# A fitted model's guesses (not calculations)

Crystal & Symmetry & Theory & Shear modulus G [GPa] \\
\hline
Y6SnGe2Te3 & C2 & ML-r2SCAN+rVV10 & 39.7 \\
KNdCuTe3 & Cmcm, no. 63 & ML-DFT-r2SCAN & 8.6 \\
Ba4LaY2F17 & P1, no. 1 & ML-DFT-r2SCAN & 31.2 \\
C7H14I2O3 & Pmn21 & ML-r2SCAN+rVV10 & 4.56 \\
CaGd4Mo3O16 & Immm, no. 71 & ML-DFT-r2SCAN & 55 \\
SrSbVO6 & P3, no. 143 & ML-DFT-r2SCAN & 42.5 \\
Sr6Ge2ON & P2_1/c, no. 14 & ML-r2SCAN+rVV10 & 27.1 \\
La2Mg3Co2Pd3Ru2 & P6/mmm, no. 191 & ML-DFT-r2SCAN & 38.4 \\
Sc3RuB7 & Cmcm, no. 63 & ML-DFT-r2SCAN & 186 \\
Ce3FeO & Pm-3m, no. 221 & ML-r2SCAN+rVV10 & 40.4 \\
Cu2AlTe & Fdd2, no. 43 & ML-r2SCAN+rVV10 & 28.3 \\
BeAl2SiN4 & Pmc2_1, no. 26 & ML-DFT-r2SCAN & 152 \\